# Predictions of a model fitted to DFT for known or invented materials

Task: estimate the ML-r²SCAN+rVV10 result for glassy As₅₂Al₁₀Se₃₈ (remark: a learned potential made the glass).
Answer: Young's modulus E 23.2 GPa

Q: What does ML-r²SCAN+rVV10 give for glassy Si₀.₉B₀.₁O₁.₀₃₇N₀.₆₀₉ (remark: a learned potential made the glass)?
A: The Young's modulus E is 121 GPa.

Q: What does ML-r²SCAN+rVV10 give for glassy 78P₂O₅–22Al₂O₃ (mol%) (remark: a learned potential made the glass)?
A: The Young's modulus E is 57 GPa.

Q: What does ML-r²SCAN+rVV10 give for amorphous Sb42As32Te26 (remark: a learned potential made the glass)?
A: The Young's modulus E is 27.6 GPa.

Q: What does ML-r²SCAN+rVV10 give for amorphous Sn77In19Si4 oxide (remark: a learned potential made the glass)?
A: The Young's modulus E is 122 GPa.

Q: What does ML-r²SCAN+rVV10 give for amorphous Sb45Si29Te26 (remark: a learned potential made the glass)?
A: The Young's modulus E is 33.1 GPa.

Q: What does ML-r²SCAN+rVV10 give for glassy Si₆₆H₂₁C₁₃ (density 2.160 g/cm³) (remark: a learned potential made the glass)?
A: The Young's modulus E is 99 GPa.

Task: estimate the ML-DFT-r2SCAN result for glassy Zr₄₈B₂₉N₂₃ (remark: a learned potential made the glass; the modulus is about 15% above a fully relaxed glass's).
Answer: Young's modulus E 190 GPa

Task: estimate the ML-r²SCAN+rVV10 result for amorphous Ge7Te46Se47 (remark: a learned potential made the glass).
Answer: Young's modulus E 16.4 GPa

Q: What does ML-r²SCAN+rVV10 give for amorphous Sb45Ag39Al16 oxide (remark: a learned potential made the glass)?
A: The Young's modulus E is 71 GPa.

Task: estimate the ML-r²SCAN+rVV10 result for glassy Ga₃₃Ge₆Se₆₁ (remark: a learned potential made the glass).
Answer: Young's modulus E 33.1 GPa

Task: estimate the ML-r²SCAN+rVV10 result for glassy Se₃₇Hf₆₃ (remark: a learned potential made the glass).
Answer: Young's modulus E 94 GPa